Machine-learning estimates, not calculations

P4/nmm Bi2OS2(001) on Fm-3m KI(100) by ML-r2SCAN+rVV10 => interfacial work of separation 0.2 J/m^2